C5H2BrI2N in Pnma was studied in ML-r²SCAN+rVV10, where its mean electron mass equals 3.1 electron masses.